Estimates, from a fitted model

# ML-estimated formation enthalpy [eV/atom]; ML-estimated atomic volume [Å³]; ML-estimated Debye temperature [K]; ML-estimated highest zone-center phonon frequency [cm⁻¹]
Ba2Nd2Se2O9 is -2.7 16.7 299 784
PbPd is -0.36 21 168 165
TbOF is -4.2 13.5 405 495
CSN is 0.50 17.9 208 2492
Cu2S3 is -0.20 17.4 300 441
Ba4TiN4 is -1.1 22 238 668
KGeBr3 is -1.2 33 141 227
Nd1.84Ce0.16CuO4 is -2.9 13.3 403 557